ML-r2SCAN gives a (001)-oriented BiZnNaSb surface (I4/mmm) a work function φ of 3.01 eV.

ML-r2SCAN+rVV10 gives ZrO2–WO3 glass (88 mol% ZrO2, 12 mol% WO3) (remark: a learned potential made the glass) an E_form of -3.44 eV per atom.

ML-r2SCAN gives a (012)-oriented La2In3Si4SnO18 surface (P212121) a surface energy per unit area of 1.05 J/m^2.

ML-r2SCAN+rVV10 gives a Re (0001) coating on SiC (10−10) (4H type) (remark: this method failed a lab check) a separation work of 3.71 J/m^2.

ML-r2SCAN predicts that MgC2O4 (P21/c) has a static dielectric constant ε0 of 5.71.

ML-r2SCAN+rVV10 predicts that the cubic LiBr (100)/trigonal SiO2 (10-10) interface, coincidence cell 3 (remark: this method failed a lab check) has an ideal work of separation (W_sep) of 1.34 J/m^2.

ML-r2SCAN predicts that the PdTe2/diamond (111) interface has an energy per unit interface area of 3.65 J/m^2.

ML-r2SCAN predicts that Bi2CaLi2 (P-3m1) has a predicted band gap Eg of 0.00 eV.